Approximate values from a learned model for materials that may not exist (not calculations):

crystal & symmetry & system & method & remark & result \\
\hline
MgSr₃Te₄ & Pm3̄m, No. 221 & - & ML-r2SCAN+rVV10 & - & compression modulus 38.5 GPa \\
Al₀.₆Si₀.₄O₀.₃₈N₀.₈₈–GaN interface & - & - & ML-r2SCAN with hybrid band edges & a learned potential made the glass; this method failed a lab check & conduction-edge offset (insulator minus the semiconductor) 2.00 eV \\
amorphous Si₀.₇₅P₀.₁₈Nb₀.₀₇O₂.₁₂₅ & - & - & ML-r2SCAN with HSE06's shift & a learned potential made the glass; this method failed a lab check & estimated optical band gap (Tauc) 5.05 eV \\
BiEuRbSe₃ & P2₁/c, No. 14 & - & ML-HSE06 & - & estimated bandgap 1.38 eV \\
Pd3Zn & Pmma & (100) surface & an ML model of the study of adsorption in HSE06 (starting from r2SCAN's structures) & - & HSE06 adsorption energy of CO -1.83 eV \\
CdHg₃Se₄ & P4̄3m, No. 215 & Ba-on-Cd substitution (Ba_Cd) & ML-r2SCAN with HSE06 band edges & further charges may be stable & acceptor level (0/-) above Ev 0.84 eV \\
amorphous Mg₀.₄₄Si₀.₃₉Ti₀.₁₇O₁.₅₆ & - & - & ML-r²SCAN & a learned potential made the glass & per-atom formation energy -2.97 eV/atom \\
Ag₂As₂Ge₂OSe₅ (010) & Pc, No. 7 & - & ML-r²SCAN & - & ionisation energy 5.51 eV \\
Ba₂O₈Si₂Ti & P4bm, No. 100 & P-on-Si substitution (P_Si) & ML-r2SCAN with HSE06 band edges & further charges may be stable & donor level (+/0) above Ev 4.45 eV \\
interface between RuAl (110) and Ti-terminated 312 MAX-type Ti₃AlC₂ (0001) & - & - & ML-r2SCAN+rVV10 & this method failed a lab check & interfacial work of separation 4.98 J m-2 \\
LiO₁₂P₄Y (101) & C2/c, No. 15 & - & ML-r²SCAN & - & ionisation energy 7.90 eV \\
Al₂BiLaS₆ & Pmn2₁, No. 31 & - & ML-DD-r2SCANH with spin-orbit coupling & - & estimated bandgap 2.81 eV \\
Ca2BaGeTe4 & R-3m & - & ML-r²SCAN & - & formation enthalpy -1.45 eV/atom \\
Mg2VN3 & C2/c & (110) surface, from the bulk band edges & ML-r²SCAN & - & ionisation energy 3.59 eV \\
Mg₃Sb₂ (011̄1) (P3̄m1)/KErS₂ (0001) (R3̄m) heterojunction & - & - & ML-r2SCAN+rVV10 with HSE06 band edges & 4f levels left out & valence band offset ΔEv (positive if lower in the substrate) 0.31 eV \\
LiO₅V₂ & Cmc2₁, No. 36 & - & ML-r2SCAN+U & - & electron effective mass 6.6 mₑ \\
LaO₄V & C2/c, No. 15 & La vacancy (v_La) diffusion, ion charge: 3, path: the easiest & ML-r2SCAN+U on a learned potential's paths & - & barrier height for migration 2.39 eV \\
Co₂MnSi (110) (Fm3̄m) on top of B₂O₃ (011̄1) (P3₁21) & - & - & ML-r2SCAN+rVV10 with HSE06 band edges & this method failed a lab check & electron injection barrier 3.44 eV \\
amorphous Ge16Te84 & - & - & ML-HSE06 & a learned potential made the glass & estimated bandgap without tail states 1.22 eV \\
amorphous SiScOxNy (Si:Sc = 54:46, O:N = 80:20) & - & - & ML-r²SCAN & a learned potential made the glass & per-atom formation energy -2.84 eV/atom \\
fcc Au & - & single scandium impurity atom & ML-r²SCAN & - & heat of solution with respect to the pure elemental solute -2.52 eV \\
AlPtS₄Ta₂ (021) & Pmmm, No. 47 & - & ML-r²SCAN & - & work function Φ 4.86 eV \\
Cr₃Li₂S₂₂Y₁₁ & Pnnm, No. 58 & - & ML-r2SCAN+rVV10 & - & electron effective mass 1.26 mₑ \\
interface between In (101) and thortveitite-type Y₂Si₂O₇ (111) & - & - & ML-r2SCAN+rVV10 & this method failed a lab check & interfacial work of separation 0.50 J m-2 \\